Estimates, from a fitted model

# ML-estimated melting point [K]; ML-estimated Debye temperature [kelvin]; ML-estimated formation enthalpy [eV/at.]; ML-estimated bulk modulus [GPa]
Sb19 Zn11: 775, 237, -0.12, 48.0
F6 Mg1 Sr2: 1444, 403, -4.10, 72
Cl₁.₅Br₁.₅OV: 370, 155, -1.33, 11.0
Ge1 I20 La3 Rb9: 813, 110, -1.56, 11.1
LiSb: 800, 217, -0.44, 28.8
InCl₃ (indium(III) chloride): 681, 166, -1.40, 13.4
K₃SbS₃ (potassium thioantimonite): 920, 197, -1.14, 17.5
Co1 La1 W2: 1652, 204, 0.04, 131
Ag1 In1 O2 S6: 664, 208, -0.48, 21.4
Al2 Ba1 Hg1 Pr2 Se8: 1362, 206, -1.57, 42.1
K1 O2 Rh1 [R3̄m, #166]: 1601, 444, -1.31, 129
Al1 Fe1 Si1: 1414, 619, -0.36, 146
Tl2TiCl6: 733, 158, -1.52, 20.0
Sr2SnBrF5: 1006, 253, -3.28, 45.2
Ge1 In1 P2 Se6 [P3̄1c, #163]: 893, 188, -0.31, 32.8
NaSeNO: 538, 227, -0.58, 21.7
RbNi2: 960, 195, 0.17, 48.3
Ho6 La3 Rb1 Se14: 1789, 223, -2.14, 57
Ge3 O15 Sr5 Te2: 1501, 343, -2.39, 69
Bi2 Nd3 S1 Se1: 1678, 192, -1.62, 60
Ru1 S8 Sr6: 1689, 282, -2.00, 55
Ca2 O1: 1619, 337, -2.14, 41.1
EuNiO4: 1496, 396, -1.92, 130
Cu9NiTe2P4: 1110, 249, -0.18, 96
Ba1 Zn2 [Imma, #74]: 809, 160, -0.22, 29.9
Ce1 F6 Rb3: 1191, 225, -3.49, 29.9
Al1 Cd1 In1 P4 Si1: 1432, 370, -0.41, 83
Hg2 La2 O5: 1507, 239, -2.31, 87
Bi₀.₉₆Y₁.₀₄O₃: 1670, 313, -2.57, 79
Mn1 Ta1 [Pm3̄m, #221]: 2360, 396, -0.17, 207
O1 P2 Rh3 Te1: 1392, 300, -0.85, 134
H1 Li2 N1: 858, 639, -0.56, 32.0